Estimates, from a fitted model

For each compound: ML-estimated band-gap energy [eV]; ML-estimated thermal conductivity k [W/(m K)]
BeHg₂Li₂Rb₂S₅: 2.56 0.60
Ba₁.₉₉Sr₀.₀₁HgS₅: 2.40 0.75
orthorhombic KP₂Cl₃O₁₃ (Ima2, No. 46): 7.16 1.5
Mg₀.₄₆Cu₀.₄₆Ga₂O₄: 2.94 5.7
Al₃PrTe₆: 1.35 0.8
tetragonal DyFO (P4/nmm, No. 129): 6.71 4.8
FeBi(SO₃)₃: 2.61 1.7
BBi (boron bismuthide): 0.75 80
K2AuBr5O15: 2.93 1.2
TiZn₀.₄Ni₀.₆O₃: 2.67 2.8
Na₃In₇Te₁₂: 1.45 0.8
Cs1.92Rb0.08PtCl6: 2.17 0.69
CdFeBrO₂: 2.13 3.3
KAg2PSe4: 2.15 0.44
SrSe0.8S0.2: 3.78 5.1
RbCeGeSe4 (P212121): 2.07 0.79
CsZr₀.₂₂W₁.₇₈O₆: 3.43 1.6
ordered In₁.₅Ga₁.₅PS₆: 2.74 1.2
Cs₂P₂PdO₆: 3.02 1.8
In₀.₉Ga₁.₁HgSe₄: 1.75 1.0
In₃BrO₄: 3.02 4.9
InP0.72Sb0.28: 0.85 9
Cd2Si (Fm-3m): 0.53 10
tetragonal CuGa₀.₈₈In₀.₁₂S₂ (I4̄2d, No. 122): 2.31 4.2
Bi2Se0.73Te2.27: 0.23 1.1
Zn₀.₇Sr₀.₃Se: 2.69 1.4
V₀.₁Sn₀.₉S₂: 1.72 2.6
TmZnBiS₄: 1.66 0.9
LiHfCu₃Se₄: 2.26 1.7
Mn₄SeCl₆: 4.42 1.7
AgGa0.4Tl0.6Te2: 0.49 0.48
monoclinic Tb₃Pt₃O₁₀F (P2₁/c, No. 14): 1.97 3.2